# Output of a DFT surrogate for possibly hypothetical materials

formula	theory	remark	estimated optical gap E_opt from Tauc extrapolation [eV]
a-Hf₀.₄₄Nb₀.₂₅Ba₀.₂Sr₀.₁₁O₁.₈₁₅	ML-r2SCAN with HSE06's shift	a learned potential made the glass; this method failed a lab check	4.74
a-Ta₀.₈₂Ti₀.₁₄Zr₀.₀₄O₂.₄₁	ML-r2SCAN with HSE06's shift	a learned potential made the glass; this method failed a lab check	4.49
amorphous Ge35Ga22Se43	ML-r2SCAN with HSE06's shift	a learned potential made the glass; this method failed a lab check	0.86
a-AlSiOxNy (Al:Si = 51:49, O:N = 90:10)	ML-r2SCAN with HSE06's shift	a learned potential made the glass; this method failed a lab check	5.91
a-Si₀.₅₂Nb₀.₄₈O₂.₂₄	ML-r2SCAN with HSE06's shift	a learned potential made the glass; this method failed a lab check	4.58
amorphous Sb31Al12Ge25Te32	ML-r2SCAN with HSE06's shift	a learned potential made the glass; this method failed a lab check	0.47
a-La₀.₅₃Si₀.₂₈Zr₀.₁₉O₁.₇₃₅	ML-r2SCAN with HSE06's shift	a learned potential made the glass; this method failed a lab check	5.57
a-Sb₀.₀₅Se₀.₁₆S₀.₇₉	ML-r2SCAN with HSE06's shift	a learned potential made the glass; this method failed a lab check	2.04
amorphous Hf23Ga30S47	ML-r2SCAN with HSE06's shift	a learned potential made the glass; this method failed a lab check	2.12
amorphous Hf50Al26La24 oxide	ML-r2SCAN with HSE06's shift	a learned potential made the glass; this method failed a lab check	5.65
a-Ge₀.₂₅Sb₀.₃₃Te₀.₄₂	ML-r2SCAN with HSE06's shift	a learned potential made the glass; this method failed a lab check	0.40
a-Si₀.₄₉Ti₀.₂₈Na₀.₂₃O₁.₆₅₅	ML-r2SCAN with HSE06's shift	a learned potential made the glass; this method failed a lab check	4.60